Surrogate-model predictions

Formula, Functional, Remark, Result
trigonal Sc2C(01-11)/cubic Co(100) junction, ML-estimated r2SCAN+rVV10, -, separation work 3.2 J m⁻²
Fm-3m Ir2P(110) on I4/mmm NbPd3(112), ML-estimated r2SCAN+rVV10, -, separation work 3.9 J m⁻²
tetragonal MgGeAs2(100)/cubic PtP2(100) junction, ML-estimated r2SCAN+rVV10, -, separation work 1.5 J m⁻²
cubic Si(110)/monoclinic ZrSe3(101) junction, ML-estimated r2SCAN+rVV10, -, separation work 1 J m⁻²
Pnma SrCaGe(100) on Fm-3m SrS(100), ML-estimated r2SCAN+rVV10, -, separation work 0.6 J m⁻²
cubic PrHg(110)/hexagonal Ru(10-10) junction, ML-estimated r2SCAN+rVV10, -, separation work 3.5 J m⁻²
Fm-3m Co2FeAl(110) on Pnma PbBi2S4(001), ML-estimated r2SCAN+rVV10, this method failed a lab check: work of separation, separation work 2.1 J m⁻²
hexagonal Ti2AlC(0001)/trigonal ZrTe2(0001) junction, ML-estimated r2SCAN+rVV10, -, separation work 2.1 J m⁻²
P212121 KAs(001) on I4/mmm Ca4As2O(001), ML-estimated r2SCAN+rVV10, -, separation work 0.5 J m⁻²
cubic Li2AgSb(100)/cubic CaO(100) junction, ML-estimated r2SCAN+rVV10, -, separation work 0.9 J m⁻²
I4/mcm CuAl2(211) on P-3m1 Sc2C(10-10), ML-estimated r2SCAN+rVV10, -, separation work 2.6 J m⁻²
trigonal Sc2C(01-11)/TiSi2(010) [Cmcm] junction, ML-estimated r2SCAN+rVV10, -, separation work 2.7 J m⁻²
La(111)/aluminium diboride-structured ScB2(10−11), ML-estimated r2SCAN+rVV10, "this method has passed no lab check, and failed one on pairs that react", ideal work of separation (W_sep) 2.4 J m⁻²
Im-3m W(100) on Pm-3m LuPd(100), ML-estimated r2SCAN+rVV10, -, separation work 3.9 J m⁻²
monoclinic Hf2Te(100)/cubic Nb3Pt(110) junction, ML-estimated r2SCAN+rVV10, -, separation work 3 J m⁻²
Pm-3n Nb3Sn(100) on R-3m AgInO2(01-12), ML-estimated r2SCAN+rVV10, this method failed a lab check: work of separation, separation work 2.9 J m⁻²